Surrogate-model predictions

1. bixbyite In<sub>2</sub>O<sub>3</sub>, molybdenum–vacancy pair moving on the indium sublattice, -2 charge state: surrogate r²SCAN migration barrier 2.97 eV
2. Ga2O3 (C2/m), Ba migration by the vacancy mechanism, β-phase, on Ga's site, paired with a vacancy of Ga, charge -4: estimated r²SCAN migration barrier 2.39 eV
3. TiO2 (P42/mnm), W migration by the interstitial mechanism, rutile, charge +2: surrogate r²SCAN migration barrier 1.93 eV
4. Al2O3 (C2/m), Nb migration by the interstitial mechanism, θ-phase, charge +2: surrogate HSE06 migration barrier 1.16 eV
5. zinc-blende ZnS, Pd<sub>i</sub> migration, +2 charge state: ML-r²SCAN migration barrier 0.76 eV
6. hexagonal La<sub>2</sub>O<sub>3</sub>, arsenic–vacancy pair moving on the lanthanum sublattice, -3 charge state: ML-r²SCAN migration barrier 1.92 eV
7. Mo, boron–vacancy pair moving on the molybdenum sublattice: surrogate r²SCAN migration barrier 1.41 eV
8. cuprite Cu<sub>2</sub>O, W<sub>i</sub> migration, +1 charge state: estimated r²SCAN migration barrier 0.92 eV
9. monoclinic ZrO<sub>2</sub>, I<sub>i</sub> migration, +1 charge state: ML-predicted r²SCAN migration barrier 1.87 eV
10. α-quartz SiO<sub>2</sub>, H<sub>i</sub> migration, -1 charge state: estimated r²SCAN migration barrier 0.73 eV
11. 3C-SiC, W<sub>i</sub> migration, +2 charge state: estimated r²SCAN migration barrier 2.06 eV
12. InP, Mo<sub>i</sub> migration, +2 charge state: estimated r²SCAN migration barrier 1.12 eV
13. diamond-cubic C, lutetium–vacancy pair moving on the carbon sublattice, -2 charge state: ML-HSE06 migration barrier 9.33 eV
14. GaSb, Au<sub>i</sub> migration, +1 charge state: surrogate r²SCAN migration barrier 0.36 eV
15. YOF (R-3m), B migration by the vacancy mechanism, rhombohedral, on Y's site, paired with a vacancy of Y, charge -3: ML-predicted r²SCAN migration barrier 2.36 eV
16. AlN, P<sub>i</sub> migration, +3 charge state: surrogate HSE06 migration barrier 1.63 eV